Estimated by a model fitted to DFT

{"formula": "cubic Sc2O3", "sg": "Ia-3", "case": "C on O's site next to Zr on Sc's site", "xc": "estimated hybrid DFT (HSE06)", "E_bind for (C_{O}-Zr_{Sc}) (q = 0) formed from C_{O} (q = -1) + Zr_{Sc} (q = +1) (positive = bound) [eV]": 0.75}
{"formula": "monoclinic ZrO2", "sg": "P21/c", "case": "vacancy of O next to a vacancy of Zr", "xc": "ML-hybrid DFT (HSE06)", "E_bind for (Va_{O}-Va_{Zr}) (q = 0) formed from Va_{O} (q = +2) + Va_{Zr} (q = -2) (positive = bound) [eV]": 2.3}
{"formula": "monoclinic InGaZnO₄", "sg": "#10", "case": "vacant oxygen site next to a substitutional manganese impurity at the indium site (VO–MnIn), ordered alloy", "xc": "estimated hybrid DFT (HSE06)", "E_bind for (Mn_{In}-Va_{O}) (q = 0) formed from Mn_{In} (q = 0) + Va_{O} (q = 0) (positive = bound) [eV]": -0.01}
{"formula": "Si-I", "case": "silicon interstitial next to a carbon interstitial defect (Siᵢ–Cᵢ)", "xc": "ML-predicted hybrid DFT (HSE06)", "E_bind for neutral pair from neutral constituents (positive = bound) [eV]": 3.27}